README: all listed values are machine-learned estimates of what the stated method would give and should not be cited as calculations or measurements. Some random noise has been added.

The pair binding energy (neutral charge states, negative if unbound) obtained with surrogate HSE06 for Ru at a site normally held by Hf directly beside substitutional S on the O site in polar orthorhombic HfO2 is 1.59 eV.
We report the surrogate HSE06 neutral complex binding energy for the nearest-neighbour configuration of the Sb_Si substitutional defect and interstitial Mn in SiGe as about 0.1 eV.
The surrogate HSE06 functional places the defect-defect binding energy for the 1NN complex of the Cr_Ge substitutional defect with Sc at an interstitial site in SiGe (F-43m) (remark: all defects neutral) at 3.0 eV.
At the surrogate HSE06 level, the defect-defect binding energy for InGaAs2 (P-4m2) with one Na atom in place of a host In atom sitting right next to one Pt atom in place of a host Ga atom (remark: all defects neutral) is 0.0 eV.
Result for Si (Fd-3m) containing the Li interstitial attached to the vacancy-dopant cluster Sn2V (remark: all defects neutral), surrogate HSE06 level, stepwise interstitial binding energy: 1.4 eV.
Question: For B on the Si sublattice at the interface of Sr5Si3 on SiGe(001) (remark: an idealized interface), what is the dopant segregation energy in surrogate r2SCAN? Answer: -0.3 eV.
Our surrogate HSE06 estimate of the neutral-pair binding energy for C on the S sublattice with an adsorbed Cr atom as its nearest neighbour in monolayer WS2 is 3.56 eV.
With the surrogate HSE06 functional, the neutral binding energy (referenced to the two isolated neutral defects, positive if pairing is favoured) for the Zn monovacancy immediately neighbouring one As atom in place of a host O atom in ZnO works out to about 3.08 eV.
With exchange and correlation described by surrogate r2SCAN, the segregation energy per atom (most stable interface position minus a position inside the semiconductor) for the B-on-Si substitution at the plane of contact between amorphous Al0.6Nd0.4O1.5 and Si(001) (remark: an idealized interface; a learned potential made the glass) is -0.88 eV.
The interfacial work of separation that surrogate r2SCAN assigns to W(110) on fluorite-type CaF2(111) with 3.9 N atoms per square nanometre trapped beneath the film (remark: not checked against measurements) is about 0.5 J/m².
Method: surrogate HSE06; property: neutral-interstitial binding energy; structure: the complex formed when a single Mo interstitial joins the vacancy-dopant cluster Sb2V in silicon; value: about 2.9 eV.
Turning to In(101) on tetragonal zirconia-type HfO2(101) with 1.25 ML of Cl where the two meet (remark: not checked against measurements), the surrogate r2SCAN relaxed work of separation (impurity left on the energetically preferred surface) amounts to 0.0 J/m².
Method: surrogate r2SCAN; property: interface segregation energy (referenced to the dopant inside the semiconductor, negative if the best interface site attracts it); structure: an interface between GdSi2 and Si(001) containing the Mn interstitial (remark: an idealized interface); value: about -3.22 eV.
Note that the surrogate HSE06 pairwise binding energy for the Cl_i defect next to a vacant Zn site in ZnS (F-43m) (remark: all defects neutral) is 3.8 eV.
Surrogate r2SCAN puts the relaxed work of adhesion for the Hf(0001)/ZrO2(210) (polar orthorhombic hafnia structure) interface after the addition of Cl at a dose of 3.4e14 cm^-2 (remark: not checked against measurements) at about 1.0 J/m².
For the nearest-neighbour configuration of the Sc-on-Si substitution and the Li_i defect in SiGe (F-43m), surrogate HSE06 gives the neutral-state binding energy as about 1.4 eV.
Surrogate r2SCAN+rVV10 relaxed adhesion energy (work per area to split the interface, minimized over which surface keeps the impurity) for Sn(100) on W-ended tungsten carbide-type WC(0001) with 7.4 O atoms per square nanometre between them (remark: this method has passed no lab check, and failed one on pairs that react): 0.9 J/m2.
